Machine-learning estimates, not calculations

1. monoclinic ZrO2 in P21/c, F on O's site next to K on Zr's site: surrogate HSE06 (remark: shallow levels aren't counted) E(0/-2) − E_VBM 1.62 eV
2. diamond, interstitial C next to interstitial Co: estimated HSE06 (remark: shallow levels aren't counted) location of ε(0/-1) above the valence band edge 3.57 eV
3. monoclinic HfO₂ in P2₁/c, complex of Hf-site Sn and the vanadium interstitial: surrogate HSE (remark: shallow levels aren't counted) transition level above valence band (+2/+1) 3.14 eV
4. rutile GeO2 in P42/mnm, substitutional Na on the Ge sublattice next to Sn in place of one Ge atom: ML-estimated HSE06 (remark: shallow levels aren't counted) (-1/-2) level measured from the valence band maximum 1.48 eV
5. 2H-AlN, nearest-neighbour pair of the N_i defect and Mn occupying one Al site: surrogate HSE06 (remark: shallow levels aren't counted) location of ε(-1/-2) above the valence band edge 3.85 eV
6. β-Si3N4, Si_N-Sn_Si complex: ML-HSE06 (remark: shallow levels aren't counted) ε(-1/-3) referenced to the valence band edge 4.99 eV
7. 4H-silicon carbide, complex formed by the vanadium interstitial and a sulfur substitutional on carbon: estimated HSE06 (remark: shallow levels aren't counted) transition level ε(3+/4+) measured from the VBM 0.54 eV
8. tetragonal rutile SnO2, Be on Sn's site next to N on O's site: ML-HSE06 (remark: shallow levels aren't counted) thermodynamic +1/0 level above the valence band 1.97 eV
9. α-quartz SiO2, Al_Si-H_i pair: ML-predicted HSE06 (remark: shallow levels aren't counted) transition level above valence band (0/-2) 6.41 eV
10. β-Ga2O3, nearest-neighbour pair of a single S atom replacing O and one Si atom in place of a host O atom: surrogate HSE06 (remark: shallow levels aren't counted) +6/+4 level, VBM-referenced 1.03 eV
11. zinc-blende GaP, 1NN complex of the Ga vacancy with Be substituting for Ga: ML-predicted HSE06 (remark: shallow levels aren't counted) energy of the -1/-2 transition above the valence band top 0.81 eV
12. cubic BAs, B vacancy beside Mo substituting for B: ML-estimated HSE06 (remark: shallow levels aren't counted) +2/+1 thermodynamic level (from VBM) 0.21 eV